Estimates, from a fitted model

# ML-estimated enthalpy of formation [eV per atom]; ML-estimated compression modulus [GPa]; ML-estimated melting temperature [K]; ML-estimated shear modulus μ [GPa]; ML-estimated Young modulus [GPa]
Bi4Ge2SiO12: -1.8 70 1342 42.4 103
HfSiS4: -1.3 49.8 1547 26.7 68
Sm6WO12: -3.5 148 2326 66 175
La0.9Ce0.1Br2.25I0.75: -2.2 28.5 1007 12.5 32.6
Ho2Se3 (holmium sesquiselenide) (P2_1/m): -2.1 60 1913 29.2 74
Fm-3m K2BiBr6: -1.3 14.3 845 6.4 16.6
ErCoS3: -1.4 86 1485 44.9 112
Pr0.03Ti0.97B1.97: -1.1 244 3405 253 559
Pnma YMnAl3: -0.42 97 1488 66 160
AlSiW: -0.30 194 2025 126 307
Ba5Sb3O12: -2.6 83 1928 37.7 97
Br6Rb2Sm: -2.0 13.0 937 6.3 16.1
Cs3Mn2Pb2I6Cl5: -1.4 14.2 779 6.9 17.4
Ta2Al2Zn3H6O14: -2.2 96 1232 45.9 122
La5Zn3: -0.25 35.6 969 16.6 44.1
Cs2NaPrCl6: -2.5 20.3 1055 10.6 26.5